Rough figures, taken from calculations and perturbed at random

[approximate HSE06] alpha-alumina (R-3c, #167), C–Zr complex (C_O–Zr_Al): charge-state transition level (+/0) referenced to the VBM = 2.9 eV
[approximate HSE06] HfO2 (Pca21), Al on Hf's site next to Si on Hf's site (remark: the host may rearrange around Al_Hf–Si_Hf(+1)): charge-state transition level (+/0) referenced to the VBM = 1.13 eV
[approximate HSE06] cubic indium oxide, Sn–F complex (Sn_In–F_i) (remark: Sn_In–F_i(+1) is lower with its parts further apart): charge-state transition level (+/0) referenced to the VBM = 0.61 eV
[approximate HSE06] beta-silicon nitride, C–Hf complex (C_Si–Hf_Si): charge-state transition level (0/-) referenced to the VBM = 3.51 eV
[approximate HSE06] wurtzite AlN (P63mc), Ca on Al's site next to Ca on Al's site: charge-state transition level (+/0) referenced to the VBM = 0.71 eV
[approximate HSE06] monoclinic IGZO (P2/m, #10), Ga–N complex (Ga_Zn–N_O), ordered alloy phase: charge-state transition level (+/0) referenced to the VBM = 1.18 eV